| Compound | Symmetry | System | Theory | Remark | Result |
|---|---|---|---|---|---|
| Cu-Ag-Al compound Cu<sub>15</sub>AgAl<sub>4</sub> | P4/mmm | - | ML-r2SCAN | - | formation energy -0.12 eV/atom |
| Ti3Au on amorphous ZrO2 with 7 O/nm² between them | - | - | ML-r2SCAN | a learned potential made the glass; this method failed a lab check | effective work function 3.70 eV |
| MgZn<sub>4</sub>YAlSe<sub>8</sub> | Pm | - | ML-r2SCAN, averaged at 300 K, over all directions | - | mean hole mass 0.92 mₑ |
| KNbO<sub>3</sub>/LaAl<sub>0.5</sub>Sc<sub>0.5</sub>O<sub>3</sub> heterojunction, strained to GdScO<sub>3</sub> (001) | - | - | an ML model of a dielectric-dependent hybrid with spin–orbit coupling | this method failed a lab check | hole barrier from the first layer into the second 0.12 eV |
| MoGePd | Pnma | - | ML-LDA | - | shear modulus 67 GPa |
| Nb2Pb3O8 | Pbam | (110) surface | ML-r2SCAN+rVV10 | - | ionization energy 5.15 eV |
| Y-Cu-In compound YCu<sub>4</sub>In<sub>4</sub> | P6<sub>3</sub>/mmc | (0001) surface plane | ML-r2SCAN | - | work function 4.28 eV |
| calcium bismuth niobium oxide CaBi<sub>2</sub>Nb<sub>2</sub>O<sub>9</sub> | Cmc2<sub>1</sub> | - | ML-r2SCAN | - | hole mass 5.0 m_e |
| La6GaSi2 | P-62m | - | ML-r2SCAN+rVV10 | - | predicted band gap 0.00 eV |
| yttrium germanide Y<sub>11</sub>Ge<sub>10</sub> | I4/mmm | Ge–Y exchange defect, charge: 0 | ML-r2SCAN | - | energy to exchange two nearby atoms 2.76 eV |
| zinc blende BeTe | - | point defect Li<sub>Be</sub>, under the most favorable growth conditions for the defect | ML-r2SCAN with HSE06 band edges | further charges may be stable | formation energy with Fermi level in mid gap 0.05 eV |
| copper tantalum niobium selenide Cu<sub>6</sub>TaNbSe<sub>8</sub> | F-43m | point defect Pm<sub>Cu</sub> | ML-r2SCAN with HSE06 band edges | further charges may be stable; 4f levels left out | transition level above valence band (+1/0) 1.63 eV |
| ScGaAg<sub>2</sub>Sb<sub>4</sub>O<sub>15</sub>(1-20) slab | P-1 | - | ML-r2SCAN+rVV10 | - | ionization energy 6.91 eV |
| Fdd2 Y3Ge5(010) on C2/c Y2GeO5(10-1) | - | - | ML-r2SCAN+rVV10 with HSE06 band edges | this method failed a lab check | electron barrier 1.48 eV |
| CuIn2GeCa2 | Cc | - | ML-r2SCAN | - | predicted band gap 0.00 eV |
| non-crystalline SiScON (25.9 at.% Si, 13.4 at.% Sc, 38.2 at.% O and 22.5 at.% N) | - | - | ML-r2SCAN | a learned potential made the glass | predicted gap with tail states 3.12 eV |
| amorphous Si17S61Se22 | - | - | ML-r2SCAN+rVV10 | a learned potential made the glass | formation energy -0.24 eV/atom |
| Y<sub>5</sub>Ge<sub>3</sub> (0001) covered by Cu<sub>2</sub>HgSiSe<sub>4</sub> (010) | - | - | ML-r2SCAN+rVV10 | this method failed a lab check | work of separation 2.48 J/m² |
| Ba<sub>12</sub>Sr<sub>2</sub>V<sub>12</sub>In<sub>3</sub>O<sub>25</sub>(102) slab | P2 | - | ML-r2SCAN+rVV10 | - | surface energy 0.96 J/m2 |
| calcium gallium silicide Ca<sub>3</sub>GaSi | R32 | - | ML-r2SCAN | - | phonon-limited resistivity at 300 K 90 μΩ cm |
| Nb4O5F7 | P1 | - | ML-r2SCAN+U | - | hole mass 2.44 m_e |
| Cs<sub>2</sub>Al<sub>3</sub>Ga<sub>3</sub>Cu<sub>3</sub>PdF<sub>27</sub> | Pm | - | ML-r2SCANh | without LO-TO splitting | highest zone-center phonon frequency 700 cm-1 |
| BaCu3SbO5 | P2/m | - | ML-r2SCAN | - | mean electron effective mass 0.64 m_e |
| amorphous C47Si19B24H10 at 2.002 g/cm³ | - | - | ML-r2SCAN+rVV10 | a learned potential made the glass | Young's modulus 160 GPa |